Output of a DFT surrogate for known or invented materials (not calculations).

When orthorhombic K24Rb4NaTl7P12 (Pmmn) is calculated with ML-LAK, the estimated minimum direct band gap is 0.97 eV.